Compound  Functional  Interface energy per unit area [J/m2]
TiC/GaAs(100) interface  ML-r²SCAN  0.69
TiSi2/GaSb(110) interface  ML-r²SCAN  1.24